ML-r2SCAN meta-GGA predicts that KAlH2 (space group Cmcm) has a cell volume per atom of 19.1 Å³/atom.